# Neural-network predictions for real and hypothetical materials (not simulated directly)

Calculations on AlGaHf<sub>2</sub> (No. 194) with ML-DFT-r2SCAN yield a fraction of incident sunlight absorbed by an opaque specimen of 45.9 %.
Calculations on MnNb<sub>2</sub>O<sub>7</sub> (No. 18) with ML-r2SCAN+rVV10 yield a μ_0M_s of 0.002 T.